README: all listed values are machine-learned estimates of what the stated method would give and should not be cited as calculations or measurements. Some random noise has been added.

Turning to the bromine-zirconium pair (BrGe–ZrGe) in diamond-cubic germanium (Fd-3m), the ML-predicted HSE06 hybrid DFT association energy (neutral defects, energy released on pairing) amounts to 2.35 eV.
Estimated binding energy (positive if they attract) (between neutral defects) for interstitial cobalt complexed with a zirconium-on-silicon substitution in zinc-blende Si<sub>0.5</sub>Ge<sub>0.5</sub> (an ordered alloy) (ML-predicted HSE06 hybrid DFT): 1.18 eV.
Applied to a vacancy of Si next to Au on Ge's site in zinc-blende SiGe (F-43m, an ordered alloy), ML-predicted HSE06 hybrid DFT gives the binding energy (positive if they attract) (between neutral defects) as 1.6 eV.
For reference, the ML-predicted HSE06 hybrid DFT total neutral-cluster binding energy for a cluster of two Sb and two S substituted next to a vacancy in diamond cubic Si (Fd-3m) is 8.5 eV.
System: the B2GaV complex in diamond-cubic Ge (Fd-3m); functional: ML-predicted HSE06 hybrid DFT; total association energy (energy released when the vacancy and all dopants come together, all species neutral): 0.73 eV.
Evaluating the work of adhesion (energy per area to part the interface into relaxed surfaces, leaving the impurity where the energy is lower) for Rh(001) on polar orthorhombic hafnia-type HfO2(100) with 4.0 phosphorus atoms per square nanometre where the two meet (remark: not checked against measurements) with ML-predicted r2SCAN meta-GGA gives 0.2 J/m².
Checked the ML-predicted HSE06 hybrid DFT association energy for neutral pair from neutral constituents (energy released on pairing) for the (S(O) + Au(i)) complex in cassiterite (tin dioxide) and got about 1.1 eV.
The ML-predicted HSE06 hybrid DFT functional places the binding energy (positive if they attract) (between neutral defects) for Zn on Si's site next to interstitial C in diamond cubic Si (Fd-3m) at about 1.80 eV.
When S on N's site next to interstitial Ag in beta-Si3N4 (P63/m) is treated with ML-predicted HSE06 hybrid DFT, the binding energy (positive if they attract) (between neutral defects) is 0.3 eV.
ML-predicted HSE06 hybrid DFT predicts the E_b for neutral pair from neutral constituents (positive if bound) for the P-Ni pair (P_{O}–Ni_{Si}) in zircon-type ZrSiO4 to be about 3.21 eV.
